Formula & Space group & System & Method & Remark & Result \\
\hline
KTaO3 & R-3 & at 300 K & ML-DFT-r2SCAN & - & κph 4.1 W/m·K \\
La3PdAg2 & Immm & - & ML-DFT-r2SCAN & - & imaginary part of the interband dielectric function at 1 eV 30.0 \\
laurionite-type Sr(OH)I & - & missing H atom & ML-DD-RSH-CAM & further charges may be stable & charge-state transition level (0/+) under the CBM 4.90 eV \\
rhombohedral RbLaS2 (10-14) covered by rhombohedral Pt2Te3 (0001), fit 4 & - & - & ML-r2SCAN+rVV10 & - & dipole potential step across the interface 0.52 eV \\
NaNd2RuTe6 & P21/c & - & ML-r2SCAN shifted to the HSE06 gap & 4f levels left out & predicted absorption edge offset above Eg 0.207 eV \\
Ca8InGa2 & Immm & - & ML-DFT-r2SCAN & - & small-sphere absorption in water over the 400–700 nm range 26.2 μm²/μm³ \\
AgB26N27 & Cm & - & ML-r2SCAN+SOC & - & valence-band spin-splitting constant 0.0519 eV Å \\
Zr3BaPd2ZnGa2 & Amm2 & - & ML-DFT-r2SCAN & - & Poisson's ratio ν 0.340 \\
HgSc2F8 & P4/mcc & - & ML-DFT-r2SCAN & - & F_vib(298 K) 12 meV/atom \\
RbTl2CrF6 & R-3m & - & ML-r2SCAN+U shifted to the HSE06 gap & - & Abbe number 41.7 \\
SrCeGe2O7 & C2 & - & ML-DFT-r2SCAN & - & predicted Eg^dir 2.31 eV \\
RbEuGeO4 & Pnma & - & ML-DFT-r2SCAN & - & net magnetization 0.851 μB/atom \\